Approximate values from a learned model (not simulated directly):

[ML-r2SCAN with spin–orbit coupling] Rb3KCd2Br8 in P-3m1: valence spin splitting coefficient α = 0.000 eV Å
[ML-r2SCAN with spin–orbit coupling] Fe4Si3O12 in P21, #4: valence spin splitting coefficient α = 0.053 eV Å
[ML-r2SCAN with spin–orbit coupling] ordered Mg2Sn0.5Si0.5 in R-3m, #166: valence spin splitting coefficient α = 0.000 eV Å
[ML-r2SCAN with spin–orbit coupling] Pb3(VO4)2 in C2/c, #15: valence spin splitting coefficient α = 0.000 eV Å
[ML-r2SCAN with spin–orbit coupling] RbLaMgTe3 in P21/m, #11: valence spin splitting coefficient α = 0.000 eV Å
[ML-r2SCAN with spin–orbit coupling] K2MgCl4 in I4/mmm, #139: valence spin splitting coefficient α = 0.000 eV Å
[ML-r2SCAN with spin–orbit coupling] Bi2Te3 in Pnma: valence spin splitting coefficient α = 0.000 eV Å
[ML-r2SCAN with spin–orbit coupling] Ba2CeCu2Se5 in C2/m: valence spin splitting coefficient α = 0.000 eV Å
[ML-r2SCAN with spin–orbit coupling] YAs3S6 in P21/m, #11: valence spin splitting coefficient α = 0.000 eV Å
[ML-r2SCAN with spin–orbit coupling] C14H22Cl4P4 in P-1, #2: valence spin splitting coefficient α = 0.000 eV Å
[ML-r2SCAN with spin–orbit coupling] CrI2 (chromium diiodide) in P-1, #2: valence spin splitting coefficient α = 0.000 eV Å
[ML-r2SCAN with spin–orbit coupling] AuAgMo2O8 in P1, #1: valence spin splitting coefficient α = 0.170 eV Å